Estimates, from a fitted model

compound | ML-estimated band gap [eV]
Ag2SrGeO4: 2.1
AlInSe3: 2.3
La3AlCuSe7: 2.0
LiBi2.91Y0.09Cl2O4: 3.2
BaNbSe2N (Pm-3m): 0.8
BaErCuSe3: 2.0
Cs2.88K0.12PW3S13: 2.1
Rb2SrGeS4: 3.7